Approximate values from a learned model for real and hypothetical materials:

Ag3 Ga1 O24 Se6 Tl2 [P-6m2]
functional: ML-r²SCAN
electronic permittivity by r2SCAN: 3.72

fcc nickel, Ir at infinite dilution
functional: ML-r²SCAN
heat of solution from its element: 0.13 eV